compound & space group & theory & predicted band gap [eV] \\
\hline
Na$_3$Ba$_2$TaO$_6$ & C2/m & ML-PBE0 & 5.6 \\
Y$_2$Mn$_2$O$_3$S$_2$ & I$\bar{4}$m2 & ML-HSEsol & 3.1 \\
HfNbAl$_4$FeRh & R$\bar{3}$m & ML-HSE06 & 0.0 \\
GdIn$_{13}$Se$_{21}$ & R3 & ML-HSE06 & 1.0 \\
ScSn$_3$GeSe$_8$ & P4/m & ML-HSE06 & 0.0 \\
NiBe$_2$I$_4$(SeI$_3$)$_2$ & P$\bar{1}$ & ML-HSE06 & 1.4 \\
Li$_4$AgP$_2$Rh & Amm2 & ML-HSE06 & 0.0 \\
MnWTiO6 & P-31c & ML-HSE06 & 3.2 \\